Surrogate-model predictions

Task: estimate the ML-r2SCAN+rVV10 result for P4/mmm FePt(101) on Fm-3m SrF2(111) (remark: this method failed a lab check: work of separation).
Answer: W_sep 0.51 J m-2

Q: What does ML-r2SCAN+rVV10 give for Pm-3m TiIr3(110) on Ia-3 Dy2O3(110) (remark: this method failed a lab check: work of separation)?
A: The W_sep is 2.35 J m-2.

Q: What does ML-r2SCAN+rVV10 give for cubic LaSn3 (100) on a cubic Nb3Sn (100) substrate?
A: The W_sep is 2.67 J m-2.

Q: What does ML-r2SCAN+rVV10 give for Pm-3m HoTl(100) on Fm-3m LaN(100) (remark: this method failed a lab check: work of separation)?
A: The W_sep is 2.25 J m-2.

Task: estimate the ML-r2SCAN+rVV10 result for hexagonal Cd (0001) on a tetragonal LiOH (001) substrate (remark: this method failed a lab check: work of separation).
Answer: W_sep 0.23 J m-2

Q: What does ML-r2SCAN+rVV10 give for Ir (001) bonded to NaTaO3 (001) (remark: this method failed a lab check: a work of adhesion's change between two substrates)?
A: The W_sep is 1.44 J m-2.

Q: What does ML-r2SCAN+rVV10 give for orthorhombic VB (010) on a tetragonal Ba2SnO4 (001) substrate (remark: this method failed a lab check: work of separation)?
A: The W_sep is 1.57 J m-2.

Q: What does ML-r2SCAN+rVV10 give for rhombohedral Ti2O3 (0001) on a cubic RuAl (100) substrate?
A: The W_sep is 3.58 J m-2.